Output of a DFT surrogate for materials that may not exist.

We ran ML-r²SCAN on Pd<sub>2</sub>Mg<sub>2</sub>LaSr (#166) and found that its elastic tensor component C<sub>44</sub> is 14 GPa.
When TiHfYN<sub>2</sub> (#46) is calculated with ML-r²SCAN, the elastic tensor component C<sub>44</sub> is 102 GPa.
When Ga<sub>4</sub>ZnCu<sub>11</sub> (#221) is calculated with ML-r²SCAN, the elastic tensor component C<sub>44</sub> is 87 GPa.
We ran ML-r²SCAN+rVV10 and r²SCAN on SnMgAg<sub>2</sub>S<sub>4</sub> (#31) and found that its elastic tensor component C<sub>44</sub> is 13 GPa.